Estimated by a model fitted to DFT

- dihafnium sulfide (0001) grown on RbDyO2(10-14): ML-predicted r2SCAN+rVV10 (remark: this method failed a lab check: work of separation) work of separation 1.68 J/m²